Every entry in this file is a machine-learned estimate of what the listed functional would return, not a calculated or measured result. Some random noise has been added.

Evaluating the segregation energy (negative when the best interface site is more stable than a site inside the semiconductor) for an interface between Mg and SiGe(110) containing an interstitial Ag atom (remark: an idealized interface) with ML-predicted r2SCAN gives -2.2 eV.
The trapping energy (energy released when the neutral cluster binds one more neutral interstitial) obtained with ML-predicted HSE06 for an interstitial Cl atom trapped by a vacancy whose nearest neighbours include three Sn in silicon is 2.7 eV.
Using ML-predicted r2SCAN+rVV10, we find that the work of separation (relaxed separated slabs minus the joined interface, per unit area, with the impurity on its preferred side) for the Ni(111)/bixbyite-type Y2O3(110) boundary decorated with C at 13.9 atoms per nm² (remark: this method failed a lab check: a work of adhesion's change between two substrates) is 1.3 J/m².
Result for the nearest-neighbour configuration of a single Na atom replacing Ti and a single Hf interstitial in TiO2 (I41/amd), ML-predicted HSE06 level, complex binding energy (sum of the two neutral formation energies minus that of the neutral pair): about 5.96 eV.
Our ML-predicted HSE06 estimate of the defect binding energy (pair and separate parts all uncharged, positive means bound) for a defect pair in ZnTe (F-43m) with Hf at an interstitial site next to an empty Zn lattice site is 3.70 eV.
For the incremental binding energy (separate cluster and interstitial minus the combined complex, all neutral) of a cluster of four Bi substituted next to a vacancy in Si after capturing the Mo_i defect, ML-predicted HSE06 yields about 0.8 eV.
